ML-r²SCAN predicts that LaTiAl2As2NO10 (P-1) has a K_0 of 131 GPa.
ML-HSE predicts that Hf2Ti3TaN6 (C2/m, no. 12) has an estimated band gap E_g of 0.00 eV.
ML-r²SCAN predicts that a-Ge-Se-S-In (32 at.% Se, 19 at.% S and 16 at.% In, balance Ge) (remark: a learned potential made the glass) has a static dielectric constant of 22.4.
ML-r²SCAN predicts that the InP(110)/Pd3P interface has an energy per unit interface area of 0.49 J/m².
ML-r²SCAN predicts that Ir on AlAs(001) has an energy per unit interface area of 0.68 J/m².
an ML model of a dielectric-dependent hybrid+SOC gives the junction between CaxPb1−xHfO3 (x = 0.5) and CaZrxSn1−xO3 (x = 0.25) on SrTiO3(001) (remark: this method failed a lab check) a conduction band offset of the second layer with respect to the first layer of -0.19 eV.
ML-r²SCAN+rVV10 predicts that Eu3Zr2Te (P-3m1, no. 164) has a plasma energy ħω_p of 1.65 eV.
an ML model of a dielectric-dependent hybrid+SOC predicts that the junction between LaxY1−xInO3 (x = 0.5) and LaScxLu1−xO3 (x = 0.75) on KNbO3(001) (remark: this method failed a lab check) has a conduction band offset of the second layer with respect to the first layer of 1.38 eV.
ML-HSE predicts that rubidium uranyl nitrate (RbUO2(NO3)3) (R-3c, no. 167) has a high-frequency dielectric constant of 2.29.
ML-r²SCAN gives Ag3In2GeS6 (C2/m, no. 12) a plasma energy ħω_p of 2.68 eV.
ML-r²SCAN predicts that DyLuZr2Zn3In (I-4m2, no. 119) has an enthalpy of formation of -0.37 eV atom⁻¹.
ML-r²SCAN gives U3Ni4Bi4 (I-42m, no. 121) an effective mass of a hole (m*_h) of 2.29 m_e.
ML-r²SCAN predicts that a dilute solid solution of iron in fcc gold has a ΔH_sol (elemental solute reference) of 0.48 eV.
ML-r²SCAN predicts that Ag4Ge (I4/m, no. 87) has an enthalpy of formation of 0.12 eV atom⁻¹.
ML-HSE06+SOC predicts that Al0.6875Ga0.3125As/In0.25Al0.75As on GaAs(001) (remark: this method failed a lab check) has a conduction band offset of the second layer with respect to the first layer of -0.11 eV.
ML-HSE06+SOC gives the junction between AlAs1−xPx (x = 0.25) and Si1−xGex (x = 0.25) on AlAs0.9375P0.0625(001) (remark: this method failed a lab check) a conduction band offset of the second layer with respect to the first layer of -0.32 eV.